# Approximate values from a learned model for known or invented materials (not simulated directly)

According to ML-r²SCAN on a learned potential's paths, Ho diffusing interstitially in CsCl-type HoHg (path: the easiest) has a migration barrier of 0.36 eV. According to ML-r²SCAN on a learned potential's paths, Po migration by the vacancy mechanism in Fe4GePo [Cm] (path: the easiest) has a migration barrier of 1.00 eV. At the ML-r²SCAN on a learned potential's paths level, Hg diffusing interstitially in CdHg3Te4 [P-43m] (ion charge: 2, path: the easiest) shows a migration barrier of 0.54 eV. At the ML-r²SCAN on a learned potential's paths level, V_{O} migration in MgO (magnesium monoxide) (ion charge: -2, path: the easiest) shows a migration barrier of 2.41 eV. According to ML-r²SCAN+rVV10 on a learned potential's paths, V_{S} migration in Cr2Sb4Se6S3 [Pm] (ion charge: -2, path: the easiest) has a migration barrier of 1.19 eV. At the ML-r²SCAN on a learned potential's paths level, Zn diffusing interstitially in Zn5Ir2Co [I4/mcm] (path: the easiest) shows a migration barrier of 0.40 eV. At the ML-HSE06 on a learned potential's paths level, V_{O} migration in β-LiAlSiO4 [P6_422] (ion charge: -2, path: the easiest) shows a migration barrier of 0.95 eV. According to ML-r²SCAN on a learned potential's paths, V_{Mo} migration in Mo3Ga [I4_1/a] (path: the easiest) has a migration barrier of 1.76 eV. According to ML-HSE06 on a learned potential's paths, In migration by the interstitial mechanism in Ga7InAs8 [F-43m] (charge: 3, path: the easiest) has a migration barrier of 0.83 eV. At the ML-r²SCAN on a learned potential's paths level, O migration by the vacancy mechanism in Y2O3 [Ia-3] (charge: -2, path: the easiest) shows a migration barrier of 1.00 eV. According to ML-HSE06 on a learned potential's paths, V_{Li} migration in Li2CdI4 [I-4] (ion charge: 2, path: the easiest) has a migration barrier of 0.43 eV. According to ML-r²SCAN+rVV10 on a learned potential's paths, Sr diffusing interstitially in Sr5Sn2As6 [Pbam] (ion charge: 2, path: the easiest) has a migration barrier of 0.83 eV.